Calculated results with some random noise added

approximate HSE06 run on bixbyite Sc2O3, N_O-Zr_Sc pair (remark: N_O–Zr_Sc(+5) has rearranged away from the named sites; N_O–Zr_Sc(+5) may not be converged) finished: stabilization energy of the pair in N_O(+4) + Zr_Sc(+1) → N_O–Zr_Sc(+5) = -0.84 eV
approximate HSE06 run on wurtzite GaN, Li_i defect with substitutional As on the N site as its nearest neighbour finished: binding energy in the neutral charge state = 0.66 eV
approximate r2SCAN run on tetragonal SrTiO3, interstitially diffusing Br with charge -1 (remark: r2SCAN's barrier changed by +0.34 eV from the smaller supercell to the larger, so it may not be converged in the cell's size) finished: migration barrier (in all three dimensions) = 1.65 eV
approximate HSE06 run on 4H-SiC, S on C's site next to interstitial O finished: neutral complex dissociation energy = 2.66 eV
approximate HSE06 run on rhombohedral LaAlO3, Hf_Al-Sr_La pair finished: location of ε(+1/0) above the valence band edge = 0.12 eV
approximate HSE06 run on HfO2, Ag_int with charge +1, monoclinic finished: diffusion barrier (in all three dimensions) = 2.91 eV
approximate r2SCAN run on BN, interstitial Mn in charge state 0, hexagonal, unpaired electrons: 3 finished: hopping barrier for long-range diffusion (within the (0 0 1) plane) = 0.46 eV
approximate HSE06 run on 2H-MoS2 (space group P63/mmc), W substituting for Mo next to the Mo monovacancy (remark: W_Mo–v_Mo(-3) may not be converged) finished: ε(-2/-3) referenced to the valence band edge = 1.62 eV
approximate r2SCAN run on rhombohedral LiTaO3, Ti on interstitial sites [+4] finished: kinetic barrier to long-range diffusion (in all three dimensions) = 3.79 eV
approximate r2SCAN run on ZnS, vacancy-mediated Cu_Zn (V_Zn partner) [-2], zinc-blende, unpaired electrons: 1 finished: migration energy (in all three dimensions) = 0.97 eV
approximate HSE06 run on anatase TiO2 (space group I41/amd), Y-on-Ti substitution adjacent to the Nb-on-Ti substitution finished: pair binding energy (Nb_Ti(+1) + Y_Ti(0) → Nb_Ti–Y_Ti(+1)) = -0.24 eV
approximate HSE06 run on cubic BAs, 1NN complex of a vacant B site with the V_As defect (remark: v_As–v_B can rearrange into a lower defect) finished: +1/0 level, VBM-referenced = 0.21 eV
approximate HSE06 run on bixbyite Y2O3, F_O-N_O pair (remark: F_O–N_O(+5) may not be converged) finished: binding energy for E_F pinned at the host's own trapped hole's level = -1.11 eV
approximate HSE06 run on diamond cubic Si (space group Fd-3m), Se on Si's site next to interstitial O finished: binding energy for E_F pinned at mid-gap = 0.31 eV
approximate r2SCAN run on ZnTe (space group F-43m), vacancy-assisted Cu on Zn sites (with V_Zn), q = -3, zinc-blende (remark: The guest and the vacancy have formal charges of one sign, so they may repel, and be kept together only by the definition) finished: long-range migration barrier (in all three dimensions) = 0.96 eV
approximate HSE06 run on α-Al2O3, complex of substitutional Cl on the O sublattice and Ga at an Al site finished: complex binding energy with E_F at mid-gap = 0.44 eV
approximate HSE06 run on beta-Si3N4, O on N's site next to a vacancy of N (remark: O_N–v_N(-2) has rearranged away from the named sites; the host may rearrange around O_N(-1)) finished: binding energy of the pair in charge state -2 = 1.26 eV
approximate r2SCAN run on wurtzite BeO, O-site N with an adjacent O vacancy with charge +1 finished: migration barrier (within the (0 0 1) plane) = 2.56 eV
approximate HSE06 run on α-quartz SiO2, Al-on-Si substitution in the first coordination shell of As on the Si sublattice finished: binding energy of the neutral pair = 4.43 eV
approximate HSE06 run on monoclinic ZrO2, Y-on-Zr substitution adjacent to La occupying one Zr site (remark: the host may rearrange around La_Zr–Y_Zr(+1); the host may rearrange around La_Zr(+1)) finished: association energy for La_Zr(+1) + Y_Zr(0) → La_Zr–Y_Zr(+1) = 0.7 eV
approximate HSE06 run on zinc-blende GaAs, complex of oxygen at an arsenic site and silicon in place of one arsenic atom (remark: the host may rearrange around O_As–Si_As(-2); the host may rearrange around O_As(-1)) finished: binding energy associated with O_As(-1) + Si_As(-1) → O_As–Si_As(-2) = -0.04 eV
approximate HSE06 run on zinc-blende GaP, vacancy on the P site beside a Zn_Ga substitution (remark: v_P can rearrange into a lower defect) finished: defect-pair binding energy for Zn_Ga(-1) + v_P(+1) → Zn_Ga–v_P(0) = 1.22 eV
approximate HSE06 run on HfZrO4 (space group Pc), interstitial O and interstitial O on neighbouring sites, an ordered alloy finished: binding energy with pair and constituents neutral = 0.19 eV
approximate HSE06 run on wurtzite ZnO, nearest-neighbor pair of a Li_i interstitial and Ag on the Zn site finished: binding energy of the complex formed via Ag_Zn(0) + Li_i(+1) → Ag_Zn–Li_i(+1) = 0.23 eV
approximate HSE06 run on monoclinic Ga2O3, single Mg atom replacing Ga adjacent to the F-on-O substitution finished: binding energy (positive if they attract) (F_O(+1) + Mg_Ga(0) → F_O–Mg_Ga(+1)) = 1.17 eV
approximate HSE06 run on sinoite (Si2N2O), interstitial H atom immediately neighbouring the V_Si defect (remark: the host may rearrange around v_Si–H_i(-1)) finished: E(-1/-2) − E_VBM = 2.92 eV
approximate HSE06 run on cuprite Cu2O, Cl_O substitutional defect next to Mg occupying one Cu site (remark: Cl_O–Mg_Cu(0) can rearrange into a lower defect; Cl_O–Mg_Cu can rearrange into a lower defect; the host may rearrange around Cl_O(-1)) finished: complex binding energy, Cl_O(-1) + Mg_Cu(+1) → Cl_O–Mg_Cu(0) = 0.94 eV
approximate HSE06 run on 2H-AlN, Ge on Al's site next to a vacancy of N finished: ε(+2/+1) referenced to the valence band edge = 2.78 eV
approximate r2SCAN run on NiSi2 (space group Fm-3m), interstitial He, fluorite-type finished: hopping barrier for long-range diffusion (in all three dimensions) = 4.03 eV
approximate HSE06 run on CaF2 (space group Fm-3m), La on Ca's site next to O on F's site finished: binding energy (positive if they attract) (between neutral defects) = 5.1 eV
approximate HSE06 run on hexagonal La2O3, carbon on the lanthanum site (remark: C_La can rearrange into a lower defect; the host may rearrange around C_La(+3)) finished: transition level above valence band (+4/+3) = 0.73 eV
approximate HSE06 run on litharge-type SnO, Ga on the Sn sublattice in the first coordination shell of the O vacancy finished: binding energy of the complex formed via Ga_Sn(-1) + v_O(0) → Ga_Sn–v_O(-1) = 0.41 eV